Estimates, from a fitted model

// RbP: ML-estimated Poisson ratio is 0.27
// Ba0.92Ni4Sn9.75Sb2.25: ML-estimated Poisson ratio is 0.27